Within ML-r²SCAN+rVV10, the RuSb2(101) [Pnnm]/AlGaAs2(100) [P-4m2] [zincblende (110)] interface is found to have a potential step due to the interface dipole of -0.16 eV.
the NbN(10-10) [P-6m2]/BaTiO3(100) [P4mm] interface was studied in ML-r²SCAN+rVV10, where its potential step due to the interface dipole equals 0.72 eV.
the Hf(10-10) [P6_3/mmc]/PbTe(100) [Fm-3m] interface was studied in ML-r²SCAN+rVV10, where its potential step due to the interface dipole equals -0.15 eV.
the Ba2ZrS4(101) [I4/mmm]/HfO2(100) [Pca2_1] interface was studied in ML-r²SCAN+rVV10, where its potential step due to the interface dipole equals -1.31 eV.
the CaO(100) [Fm-3m]/KBr(100) [Fm-3m] interface was studied in ML-r²SCAN+rVV10, where its potential step due to the interface dipole equals -0.01 eV.
the ZnAl2Te4(100) [I-4]/BaTiO3(110) [P4mm] interface, fit 2 was studied in ML-r²SCAN+rVV10, where its potential step due to the interface dipole equals 0.34 eV.
Within ML-r²SCAN+rVV10, I4/mcm CuAl2(101) on Fd-3m Ge(100) is found to have a potential step due to the interface dipole of 0.13 eV.
Within ML-r²SCAN+rVV10, the BiVO4(010) [C2/c]/CdCN2(11-20) [R-3m] interface, fit 3 is found to have a potential step due to the interface dipole of 1.00 eV.
Within ML-r²SCAN+rVV10, the Au(100) [Fm-3m]/ScPtSb(100) [F-43m] interface is found to have a potential step due to the interface dipole of 0.98 eV.
Within ML-r²SCAN+rVV10, the Mg2GeO4(111) [Fd-3m]/Cu2CdSiTe4(103) [I-42m] interface is found to have a potential step due to the interface dipole of -0.44 eV.
Within ML-r²SCAN+rVV10, the LiBr(100) [Fm-3m]/Ba2NF(10-14) [R-3m] interface is found to have a potential step due to the interface dipole of 1.48 eV.
the NaF(100) [Fm-3m]/GaGeTe(0001) [R-3m] interface was studied in ML-r²SCAN+rVV10, where its potential step due to the interface dipole equals -0.13 eV.
the 4H SiC(10-10)/InGaP2(100) [P-4m2] [zincblende (110)] interface was studied in ML-r²SCAN+rVV10, where its potential step due to the interface dipole equals 0.26 eV.
Cc BiScO3(010) on Pa-3 PtAs2(110) was studied in ML-r²SCAN+rVV10, where its potential step due to the interface dipole equals -0.26 eV.
the P(010) [Cmce]/BaS3(101) [P-42_1m] interface was studied in ML-r²SCAN+rVV10, where its potential step due to the interface dipole equals 0.44 eV.
R-3m RbSmO2(0001) on F-43m BeTe(110) was studied in ML-r²SCAN+rVV10, where its potential step due to the interface dipole equals -2.11 eV.